Q: What does ML-r2SCAN give for a Nb3Pb gate electrode on amorphous HfO2 (remark: a learned potential made the glass; this method failed a lab check)?
A: The effective work function (EWF) is 4.0 eV.

Task: estimate the ML-r²SCAN, from the Fermi surface result for ScTaRuRh (F-43m).
Answer: mean plasma frequency 4.7 eV

Task: estimate the ML-r²SCAN+rVV10 with HSE06 band edges result for tetragonal CdZnTe2(100) [zincblende (110)] on orthorhombic Ca2SiO4(100).
Answer: valence band step from the substrate to the film 2.0 eV

Task: estimate the ML-r²SCAN on a learned potential's paths result for Ge migration by the vacancy mechanism in V2Ge3 (Cmcm) (path: the easiest).
Answer: diffusion barrier 0.4 eV

Task: estimate the ML-r2SCAN result for Ca6Au16N (P-3m1).
Answer: plasma frequency 3.6 eV

Q: What does ML-r²SCAN+rVV10 with HSE06 band edges give for Au(111) on LaScO3(100) (orthorhombic perovskite structure)?
A: The φ_Bn is 3.2 eV.

Task: estimate the ML-r²SCAN+rVV10 result for hexagonal Ta2GaC(0001) on top of hexagonal Zr5Si3(10-10) (remark: this method failed a lab check).
Answer: ideal work of separation (W_sep) 4.6 J/m²

Q: What does ML-r²SCAN with HSE06 band edges give for a ZrAg/AlGaN2(0001) Schottky contact (remark: this method failed a lab check)?
A: The φ_Bn is 1.5 eV.

Task: estimate the ML-r²SCAN+rVV10 result for CaAg2SiSe3S (P-1) (remark: without LO-TO splitting).
Answer: ω_max(Γ) 502 cm^-1

Q: What does ML-r²SCAN and r²SCAN+rVV10 give for C10H2Cl4F3NO2 (P3)?
A: The total (electronic + ionic) dielectric constant is 3.8.

Q: What does ML-r²SCAN+rVV10 give for NaV3Sb5Te14 (R3m)?
A: The plasma frequency is 0.8 eV.

Task: estimate the ML model of the study of adsorption in HSE06+D4 (starting from r²SCAN+rVV10's structures) result for the In2Se2S(100) surface (Imm2).
Answer: energy of adsorption of oxygen from D4-corrected HSE06 2.0 eV

Task: estimate the ML-r²SCAN with HSE06 band edges result for Ba on Zr's site in Pb4ZrTi3O12 (I4mm) (remark: further charges may be stable).
Answer: (0/-1) acceptor level above the valence band 0.4 eV

Task: estimate the ML-HSE06 result for Pd3RuSi2 (Pmc21).
Answer: predicted band gap E_g 0.0 eV

Q: What does ML-PBEsol give for the Sc5RuRh4(101) surface (P4/mmm)?
A: The work function Φ is 3.6 eV.

Q: What does ML-r2SCAN give for K7LiAlCuTe2Se (P-6m2)?
A: The enthalpy of formation is -0.8 eV per atom.

Task: estimate the ML-r2SCAN result for amorphous Sn61Hf20Mg19 oxide (remark: a learned potential made the glass).
Answer: zero-frequency dielectric constant 15

Task: estimate the ML-r²SCAN+rVV10 with HSE06 band edges result for V on Cd's site in Cd2SeTe (Pmc21) (in the growth that favours it most) (remark: further charges may be stable).
Answer: formation energy (E_F = E_g/2) 1.0 eV

Task: estimate the ML-r2SCAN result for SiBAsO6 (P212121).
Answer: bulk modulus K 56 GPa

Task: estimate the ML-r²SCAN+rVV10 with HSE06 band edges result for the cubic Pt(100)/cubic C(110) interface (remark: this method failed a lab check).
Answer: φ_Bn 4.1 eV

Task: estimate the ML-r²SCANh result for ZnPdO3 (Cmmm).
Answer: predicted band gap E_g 1.4 eV

Task: estimate the ML-r²SCAN+rVV10 result for glassy Zr0.46Lu0.24Si0.19Al0.11O1.82 (remark: a learned potential made the glass).
Answer: Young modulus 117 GPa

Task: estimate the ML-PBEsol result for the Ti3Cd3O(110) surface (Fd-3m).
Answer: specific surface energy 1.1 J/m²

Q: What does ML-r²SCAN with HSE06 band edges give for a CaAu5/Ge(111) Schottky contact (remark: this method failed a lab check)?
A: The φ_Bn is 0.5 eV.